ML-r2SCAN+rVV10 with HSE06 band edges gives Pm$\bar{3}$m LaCd(100) deposited on P4/nmm ThOTe(001) (remark: this method failed a lab check) a Schottky barrier to the conduction band of -0.34 eV.